- NiTi4O10 [I41/a, No. 88]: ML-DFT-r2SCAN mean electron mass 3.3 m_e
- monolayer Sb2Te3 on NiSi2(111): ML-r²SCAN+rVV10 unrelaxed work of separation 0.59 J/m²
- Sr4Al2O6(O2) [P1, No. 1], (001) face: ML-DFT-r2SCAN surface energy 0.83 J/m2
- junction between NaNbO3 and Ba0.5Pb0.5ZrO3, coherently strained to (001)-oriented SrZr0.75Ti0.25O3: an ML model of a dielectric-dependent hybrid+SOC (remark: this method failed a lab check) electron barrier from the first layer into the second 1.50 eV
- C9H6Br3N [P-1, No. 2]: ML-DFT-HSE06 estimated band gap 3.86 eV
- Mn2CuZn12 [Pmmm]: ML-DFT-r2SCAN plasma frequency 4.39 eV
- CsSiAsTe [C2/c, No. 15]: ML-DFT-r2SCAN bulk modulus 14.7 GPa
- Mn6GeGa(114) [P4/mmm, No. 123]: ML-RPBE adsorption energy of O by RPBE -1.05 eV
- amorphous Ta18Sn5Se77: ML-r²SCAN with HSE06's shift (remark: a learned potential made the glass; this method failed a lab check) estimated Tauc gap 1.50 eV
- AgCd2InSe4 [I-42m, No. 121], Fe substitutional on Cd (FeCd): ML-r²SCAN+rVV10 with HSE06 band edges (remark: further charges may be stable) transition level above valence band (+1/0) 0.49 eV
- body-centered cubic V, dilute Nb impurity: ML-DFT-r2SCAN heat of solution from its element 0.22 eV
- amorphous Co65B28Ge7: ML-DFT-r2SCAN (remark: a learned potential made the glass; the modulus is about 15% above a fully relaxed glass's) Young's modulus 187 GPa
- Ce2N2S [P-3m1, No. 164]: ML-DFT-r2SCAN hole mass 1.23 m_e
- YAl(PO4)2 [I-4m2]: ML-r²SCAN+U and HSE06 static permittivity 9.3
- LiZnIn7Te8 [R3m, No. 160], Cr substitutional on In (CrIn), in the growth environment that most promotes this defect: ML-r²SCAN+rVV10 with HSE06 band edges (remark: further charges may be stable) formation energy with Fermi level in mid gap 1.33 eV
- CsScTe2 [P63/mmc, No. 194]: ML-HSE06 with spin-orbit coupling where it matters, averaged at 300 K, over all directions mean hole mass in HSE06 0.45 mₑ